Estimates, from a fitted model

# ML-estimated band gap [electron-volts]; ML-estimated bulk modulus B [gigapascals]; ML-estimated rigidity modulus [GPa]; ML-estimated characteristic Debye temperature [K]
SrZnAs2Se7: 1.70 28.0 13.8 190
La₁.₉Pt₀.₁MnNiO₆: 1.33 163 66 400
Cu₁.₁Sn₀.₈₃Pd₀.₁₄Bi₀.₉₇O₀.₁₄₈S₂.₈₁₂: 0.93 48.5 21.0 220
MoS0.27Se1.73: 1.59 48.7 34.6 260
FeAs₁.₆Sb₀.₄: 0.15 113 102 460
Ca3.75Ba1.25Nb4O15: 3.99 124 64 460
BaTm₂Te₃.₈₅Ni₀.₁₅: 1.26 42.5 22.7 180
AgCe₂KSe₄: 1.63 41.5 18.9 190